Estimates for ideal, clean interfaces

estimated r²SCAN+rVV10 gives a hexagonal Sc5Si3 (0001)/CdI2-type PdTe2 (0001) stack a work of separation of 2.37 J/m².
estimated r²SCAN+rVV10 gives a cubic NiAl (110)/D8m W5Si3 (110) stack a work of separation of 3.7 J/m².
estimated r²SCAN+rVV10 predicts that Os (0001) on top of fluorite-type BaF2 (111) (remark: this method failed a lab check: a work of adhesion's change between two substrates) has a work of separation of 0.67 J/m².
estimated r²SCAN+rVV10 predicts that an orthorhombic Zn2SnO4 (010) [spinel (110)]/orthorhombic CrSBr (001) stack has a work of separation of 0.33 J/m².